| compound | symmetry | case | functional | remark | ε(0/−) − Ev [eV] |
|---|---|---|---|---|---|
| Mg3SnSe4 | I-42m, tetragonal | V_Sn center | ML-HSE06 hybrid DFT | further charges may be stable | 0.52 |
| MnGa3As2Te2 | P-4m2 | Mn vacancy | ML-r2SCAN+rVV10 with HSE06 band edges | further charges may be stable | 0.19 |
| MgTaO3F | P-1, triclinic | V_O center | ML-DD-RSH-CAM | further charges may be stable | 6.98 |
| Mg3ZnTe4 | P-43m, cubic | Li_Zn center | ML-r2SCAN+rVV10 with HSE06 band edges | further charges may be stable | 0.47 |
| BaZrN2 | P4/nmm, tetragonal | Al_Zr center | ML-HSE06 hybrid DFT | further charges may be stable | 0.58 |
| Ca3Mg3Te2S4O24 | P1 | Li on Ca's site | ML-HSE06 hybrid DFT | further charges may be stable | 0.91 |
| melilite-type Ba2MgSi2O7 | - | C_Si center | ML-HSE06 hybrid DFT | further charges may be stable | 5.34 |
| AgIn2AsS2 | I-4m2, tetragonal | Sn_As center | ML-r2SCAN+rVV10 with HSE06 band edges | further charges may be stable | 0.50 |
| PtP2 | P21/c | P vacancy | ML-HSE06 hybrid DFT | further charges may be stable | 0.77 |
| GaGeAs | P3m1, trigonal | Cr_Ga center | ML-HSE06 hybrid DFT | further charges may be stable | 0.39 |
| Sc3AlSb4 | P-43m, cubic | Ni_Al center | ML-HSE06 hybrid DFT | further charges may be stable | 0.18 |
| Ag2InAlSe4 | I-4, tetragonal | N_Se center | ML-r2SCAN+rVV10 with HSE06 band edges | further charges may be stable | 0.29 |
| Ag2HgGeS4 | Pc, monoclinic | As_S center | ML-r2SCAN with HSE06 band edges | further charges may be stable | 0.93 |
| Ca3BN3 | P63/mmc, hexagonal | Si_N center | ML-r2SCAN with HSE06 band edges | further charges may be stable | 1.04 |
| C19H20At | Cmc21, orthorhombic | V_At center | ML-HSE06 hybrid DFT | further charges may be stable | 3.42 |
| Cu2B2SeS3 | C2, monoclinic | O_Se center | ML-HSE06 hybrid DFT | further charges may be stable | 1.97 |